Calculated results with some random noise added

Formula & Space group & System & Method & Remark & Result \\
\hline
bulk 2H-MoS2 & - & F on S's site next to Se on S's site & approximate HSE06 & F_S–Se_S(0) has its parts in two layers & binding energy (positive if they attract) (F_S(0) + Se_S(0) → F_S–Se_S(0)) 0.23 eV \\
germanium & - & In substituting for Ge paired with substitutional Si on the Ge sublattice & approximate HSE06 & - & neutral complex dissociation energy -0.41 eV \\
4H-SiC & P63mc & 1NN complex of a vacancy on the C sublattice with N at a site normally held by C & approximate HSE06 & - & defect-pair binding energy for N_C(+1) + v_C(-2) → N_C–v_C(-1) 1.71 eV \\
rutile SnO2 & - & complex of nitrogen substituting for oxygen and zinc replacing a tin atom & approximate HSE06 & N_O(+4) may not be converged; the host may rearrange around N_O(+4) & energy gain upon N_O(+4) + Zn_Sn(-1) → N_O–Zn_Sn(+3) 6 eV \\
diamond cubic Si & Fd-3m & one O atom in an interstitial position next to the Al-on-Si substitution & approximate HSE06 & - & binding energy of the pair in charge state +1 0.23 eV \\
zinc-blende GaAs & F-43m & one Zn atom in place of a host Ga atom next to the In-on-Ga substitution & approximate HSE06 & - & binding energy in the neutral charge state -0.03 eV \\
bixbyite In2O3 & - & nearest-neighbour configuration of one H atom in an interstitial position and substitutional Mo on the In site & approximate HSE06 & - & binding energy (positive if they attract) (Mo_In(+3) + H_i(+1) → Mo_In–H_i(+4)) -0.94 eV \\
monoclinic HfO2 & - & Sc_Hf-Ti_Hf complex & approximate HSE06 & the host may rearrange around Sc_Hf(+1) & Fermi-level-dependent binding energy at the host's own trapped hole's level -0.18 eV \\
bixbyite Y2O3 & - & Ca on Y's site next to Ca on Y's site & approximate HSE06 & - & energy lowering upon pairing, Ca_Y(0) + Ca_Y(0) → Ca_Y–Ca_Y(0) 0.84 eV \\
hexagonal BN & - & one Be atom in place of a host B atom directly beside the V_N defect & approximate HSE06 & - & binding energy (positive if they attract) (Be_B(-1) + v_N(-1) → Be_B–v_N(-2)) 1 eV \\
beta-Ga2O3 & C2/m & Cl substituting for O paired with the Ge-on-Ga substitution at nearest-neighbour distance & approximate HSE06 & - & binding energy, neutral complex from neutral partners -0.21 eV \\
alpha-Al2O3 & R-3c & C atom occupying an Al site paired with a La atom occupying an Al site & approximate HSE06 & - & binding energy (positive if they attract) (C_Al(0) + La_Al(0) → C_Al–La_Al(0)) 1.21 eV \\